Estimated by a model fitted to DFT

Compound, Method, Remark, Work of interfacial separation per unit area [J/m^2]
Al(111) on BeO(11−20) (wurtzite structure), estimated r2SCAN+rVV10, this method failed a lab check: a work of adhesion's change between two substrates, 0.45